Compound & Symmetry & Functional & Estimated E$_{g}$ [eV] \\
\hline
triclinic GdSn$_{2}$Cr$_{8}$SbO$_{28}$ & P$\bar{1}$, no. 2 & ML-DFT-HSE06 & 2.35 \\
HgY2Be2As4ON10 & Cmm2 & ML-DFT-HSE06 & 3.08 \\
rhombohedral Cs$_{4}$WO$_{5}$ & R$\bar{3}$, no. 148 & ML-DFT-HSE06 & 4.09 \\
monoclinic LiZnBeInS$_{4}$ & Pc, no. 7 & ML-DD-r2SCANH with spin-orbit coupling & 4.31 \\